Values estimated by a neural network for real and hypothetical materials (not simulated directly).

When the arsenic pentafluoride(1 1 0) surface (space group C2/c) (from the bulk band edges) is calculated with ML-HSE06, the ionization potential (IP) is 11.92 eV. We ran ML-HSE06 on the SnCuF$_6$(0 1 $\bar{1}$) surface (space group P$\bar{1}$) (from the bulk band edges) and found that its ionization potential (IP) is 10.17 eV. We ran ML-HSE06 on the titanium(IV) pyrophosphate(1 0 $\bar{2}$) surface (space group P2$_1$) (from the bulk band edges) and found that its ionization potential (IP) is 10.88 eV. When the Li$_2$SrSnS$_4$(1 1 0) surface (space group I$\bar{4}$2m) (from the bulk band edges) is calculated with ML-r²SCAN, the ionization potential (IP) is 5.48 eV. We ran ML-HSE06 on the Ga$_6$Se$_7$(1 0 0) surface (space group P2$_1$/m) (from the bulk band edges) and found that its ionization potential (IP) is 5.07 eV. We ran ML-r²SCAN on the SrNbAsO$_6$(0 1 0) surface (space group Pc) (from the bulk band edges) and found that its ionization potential (IP) is 7.27 eV. When the C$_{16}$H$_{24}$O$_6$(1 1 0) surface (space group P$\bar{1}$) (from the bulk band edges) is calculated with ML-r²SCAN, the ionization potential (IP) is 5.97 eV. We ran ML-r²SCAN+U on the PbCo$_2$V$_2$O$_8$(1 0 1) surface (space group I4$_1$cd) (from the bulk band edges) and found that its ionization potential (IP) is 6.17 eV. We ran ML-HSE06 on a (010) slab of In4Cu2MoPS4 (space group P1, no. 1) (from the bulk band edges) and found that its ionization potential (IP) is 4.82 eV. When the Zn$_4$V$_2$O$_9$(1 0 $\bar{3}$) surface (space group P2$_1$/c) (from the bulk band edges) is calculated with ML-HSE06, the ionization potential (IP) is 8.03 eV. When the Ba$_2$SrRhO$_6$(0 0 1) surface (space group C2/m) (from the bulk band edges) is calculated with ML-HSE06, the ionization potential (IP) is 3.47 eV. When the BaLaNbO$_5$(1 0 0) surface (space group I$\bar{4}$2m) (from the bulk band edges) is calculated with ML-HSE06, the ionization potential (IP) is 6.44 eV. We ran ML-r²SCAN on the calcium monophosphide(10$\bar{1}$0) surface (space group P$\bar{6}$2m) (from the bulk band edges) and found that its ionization potential (IP) is 3.19 eV. When the (010) surface of Cs2C2O4 (space group P21/c) (from the bulk band edges) is calculated with ML-r²SCAN+U, the ionization potential (IP) is 5.08 eV. When the (10-1) surface of Zn5CuO6 (space group C2/m) (from the bulk band edges) is calculated with ML-r²SCAN+U, the ionization potential (IP) is 4.94 eV. We ran ML-HSE06 on the BiAlO$_4$(0 1 0) surface (space group P2/c) (from the bulk band edges) and found that its ionization potential (IP) is 8.80 eV. We ran ML-r²SCAN on the Lu$_6$TeO$_{12}$(10$\bar{1}$1) surface (space group R$\bar{3}$) (from the bulk band edges) and found that its ionization potential (IP) is 6.39 eV. We ran ML-HSE06 on the (01-12) surface of TlPrPo2 (space group R-3) (from the bulk band edges) (remark: 4f levels left out) and found that its ionization potential (IP) is 4.49 eV. When the La$_4$Zn$_3$Ga$_3$N$_3$O$_8$(0 1 0) surface (space group Cmc2$_1$) (from the bulk band edges) is calculated with ML-r²SCAN, the ionization potential (IP) is 4.30 eV. When the (001) surface of Ba2SrSnS4 (space group P2/m) (from the bulk band edges) is calculated with ML-HSE06, the ionization potential (IP) is 3.03 eV. When the niobium(IV) pyrophosphate(3 3 1) surface (space group Fdd2) (from the bulk band edges) is calculated with ML-HSE06, the ionization potential (IP) is 7.28 eV. When the (11-1) surface of Dy2O3 (space group C2/m) (from the bulk band edges) is calculated with ML-HSE06 (remark: 4f levels left out), the ionization potential (IP) is 7.01 eV. We ran ML-r²SCAN on the (111) surface of SrGd2O4 (space group Fd-3m) (from the bulk band edges) and found that its ionization potential (IP) is 2.68 eV. When the (11-2) surface of CaBeAl2Bi2B4O14 (space group P-1) (from the bulk band edges) is calculated with ML-HSE06, the ionization potential (IP) is 7.59 eV. When the In$_2$SnTe(1 1 0) surface (space group I$\bar{4}$2d) (from the bulk band edges) is calculated with ML-HSE06, the ionization potential (IP) is 4.74 eV. When the (10-10) face of LaGeO3F (space group No. 190) (from the bulk band edges) is calculated with ML-HSE06, the ionization potential (IP) is 7.41 eV. When the nickel orthotitanate(1 0 0) surface (space group Fd$\bar{3}$m) (from the bulk band edges) is calculated with ML-r²SCAN+U, the ionization potential (IP) is 7.15 eV. When the Zn$_3$MgS$_4$(0 0 1) surface (space group I$\bar{4}$2m) (from the bulk band edges) is calculated with ML-r²SCAN, the ionization potential (IP) is 6.09 eV. When the (010) surface of Ba2MgHfSe5 (space group Cmc21) (from the bulk band edges) is calculated with ML-HSE06, the ionization potential (IP) is 6.42 eV. When the K$_5$(PO$_4$)Te(1 2 1) surface (space group Pbcn) (from the bulk band edges) is calculated with ML-r²SCAN, the ionization potential (IP) is 2.95 eV. When the K$_{24}$Mo$_{11}$O$_{45}$(0 0 1) surface (space group Pm) (from the bulk band edges) is calculated with ML-r²SCAN, the ionization potential (IP) is 4.65 eV. We ran ML-HSE06 on the NaMgCrF$_6$(0001) surface (space group P$\bar{3}$1c) (from the bulk band edges) and found that its ionization potential (IP) is 7.55 eV.